In place of calculations or measurements, all entries below give a machine-learned model's estimate of what the named method would yield. Some random noise has been added.

The ML-predicted HSE06 pairwise binding energy for the first-neighbour pair formed by an extra H atom between lattice sites and an extra Au atom between lattice sites in α-Al2O3 (remark: all defects neutral) is 3.6 eV.
Here the incremental interstitial binding energy for an interstitial Ni atom trapped by a complex of one vacancy and two Se on adjoining lattice sites in Si (remark: all defects neutral) is given by ML-predicted HSE06 as 2.42 eV.
Estimated segregation energy per dopant atom for the amorphous La2O3/Ge(001) interface with a single Pd interstitial (remark: an idealized interface; a learned potential made the glass) (ML-predicted r2SCAN): -0.93 eV.
With the ML-predicted HSE06 functional, the pairwise binding energy for the Mo-on-Zr substitution paired with substitutional Fe on the Si site at nearest-neighbour distance in zircon, ZrSiO4 (remark: all defects neutral) works out to about 1.7 eV.
For the first-neighbour pair formed by the C-on-O substitution and Be at a site normally held by Ga in β-Ga2O3, we find the ML-predicted HSE06 pair binding energy (energy of the isolated neutral defects minus that of the neutral pair) to be about 0.11 eV.
Entry for a complex of an added Pt atom on top of the layer and a vacancy left by a missing S atom at nearest-neighbour separation in monolayer MoS2: ML-predicted HSE06 neutral complex binding energy = 4.14 eV.
Next is the Cl_i defect at the plane of contact between Cr and Si(111) (remark: an idealized interface), where ML-predicted r2SCAN puts the segregation energy per atom (most stable interface position minus a position inside the semiconductor) at -2.73 eV.
Using ML-predicted r2SCAN, we find that the work of separation (relaxed separated slabs minus the joined interface, per unit area, with the impurity on its preferred side) for Sn(100)/TiSi(001) (FeB structure) with 1.3e15 atoms/cm² of S between film and substrate (remark: not checked against measurements) is 0.12 J/m².
For the CoAl(110)/C54-type TiSi2(111) boundary decorated with Al impurities at 6.7e14 cm⁻² (remark: not checked against measurements), the work of separation at the ML-predicted r2SCAN level of theory is 2.4 J/m2.
Property: segregation energy (final minus initial energy as the dopant leaves the semiconductor interior for the best interface site); system: an extra Li atom between lattice sites at the boundary between Si(001) and a film of amorphous Al2Mg2O5 (remark: an idealized interface; a learned potential made the glass); ML-predicted r2SCAN value: about -1.0 eV.
ML-predicted HSE06 | Zn occupying one Si site as a nearest neighbour of F occupying one O site in orthorhombic Si2N2O | pair binding energy (energy of the isolated neutral defects minus that of the neutral pair) | 6.53 eV
The table lists the ML-predicted HSE06 defect-pair binding energy for the first-neighbour pair formed by Nb at an interstitial site and interstitial Ni in HfO2 (P21/c) (remark: all defects neutral) as -0.6 eV.
